crystal, space group, system, method, remark, result
YScO₃(100)/GaAs(110) interface, -, -, ML-r2SCAN+rVV10, this method failed a lab check, separation work 1.25 J/m^2
Sr2Li4Mg8In3Bi, P3m1, -, ML-DFT-r2SCAN, -, free-carrier plasma frequency 3.06 eV
trigonal Nb₂LuK₂CsO₈ (0001), #164, -, ML-DFT-r2SCAN, -, ionization potential (IP) 6.31 eV
monoclinic iron oxide (Fe₂O₃), #14, "oxygen vacancy diffusion, ion charge: -2, path: the easiest", ML-r2SCAN on a learned potential's paths, -, E_mig 0.95 eV
CrB on O-terminated diamond(110), -, -, ML-r2SCAN with HSE06 band edges, this method failed a lab check, Schottky barrier height for electrons 3.14 eV
ScFe3Al2, C2/m, -, ML-DFT-HSE06, -, estimated band gap 0.00 eV
monoclinic VMn₂B₄As₂O₁₄ (111̄), #4, from the bulk band edges, ML-DFT-HSE06, -, ionization potential (IP) 7.28 eV
tetragonal Sc₃AsS₃, #76, scandium vacancy, ML-r2SCAN+rVV10 with HSE06 band edges, further charges may be stable, (+/0) thermodynamic transition level above the valence band edge 0.22 eV
orthorhombic strontium gold germanide (Sr₂AuGe), #38, -, ML-DFT-r2SCAN, -, incompressibility 40.4 GPa
amorphous In₀.₃₈Zn₀.₂₇Sn₀.₁₉Al₀.₁₆O₁.₄₆, -, -, ML-r2SCAN+rVV10, a learned potential made the glass, ΔE_f -1.96 eV/atom
monoclinic intermetallic TiPd₂Au₂, #11, -, ML-DFT-r2SCAN, -, estimated band gap 0.00 eV
Na in Au at 650 K, -, -, ML-DFT-r2SCAN, -, Gibbs energy of GB segregation -0.23 eV
monoclinic intermetallic Ta₆Ti₃RuAu₂, #6, -, ML-DFT-r2SCAN, -, estimated band gap 0.00 eV
HfTa11C6, P21/m, -, ML-DFT-r2SCAN, -, free-carrier plasma frequency 3.18 eV
triclinic AgGa₃Zn₃Na₂Se₉, #1, temperature: 300, ML-r2SCAN+rVV10, -, "average lattice thermal conductivity κ_L at 300 K without isotope scattering (Boltzmann transport equation, r2SCAN) 1.08 W/(m·K)"
orthorhombic chromium cobalt boride (CrCoB₈), #18, "(Cr_Co + Co_Cr) defect complex, charge: 0", ML-DFT-r2SCAN, -, formation energy of a close antisite pair 0.18 eV
orthorhombic lanthanum praseodymium neodymium oxide (LaPrNd₂O₆), #62, -, ML-DFT-r2SCAN, 4f levels left out, estimated band gap 4.48 eV
TlBiTe₂(0001)/KHoS₂(0001) interface, -, -, ML-r2SCAN+rVV10, this method failed a lab check, separation work 0.70 J/m^2
orthorhombic Sm₂O₅C (130), #63, -, ML-DFT-r2SCAN, -, surface formation energy 0.79 J/m^2
Na4BaCa2Ti2N6, C2/m, -, ML-DFT-HSE06, -, estimated band gap 2.67 eV
monoclinic copper zinc silicide (Cu₈Zn₂Si), #12, (201̄) face, ML-DFT-r2SCAN, -, WF 4.63 eV
rhombohedral Ti₅CN₃, #146, -, ML-DFT-HSE06, -, estimated band gap 0.00 eV
triclinic yttrium manganese potassium bromide (YMnKBr₆), #2, -, ML-DFT-HSE06, -, estimated band gap 4.65 eV
rhombohedral strontium nickel oxide (Sr₆Ni₅O₁₅), #148, hydrogen at an interstitial site, ML-r2SCAN with HSE06 band edges, further charges may be stable, (0/-) thermodynamic transition level above the valence band edge 2.38 eV